| Crystal | Symmetry | Theory | Result |
|---|---|---|---|
| Ac3PF6 | Pbcm | ML-DFT-r2SCAN | hole effective mass 1.6 mₑ |
| La12SnAu3 intermetallic | Amm2 | ML-DFT-r2SCAN | bulk elastic modulus 38 GPa |